crystal	symmetry	method	remark	result
YPt3 on diamond(001)	-	ML-r²SCAN with HSE06 band edges	this method failed a lab check	electron Schottky barrier 4.40 eV
trigonal K4LiI5	P-3m1	ML-r²SCAN+rVV10	-	electron band mass 0.35 m_e
Si0.49Ti0.3B0.21O1.895 glass	-	ML-r²SCAN	a learned potential made the glass	ε_s 6.35
tetragonal Al3Zn5Re10Pt2	P4mm	ML-HSE	-	estimated E_gap 0.00 eV